PtGe on 4H-SiC(0001)
functional: ML-r2SCAN meta-GGA
γ_int: 1.17 J m⁻²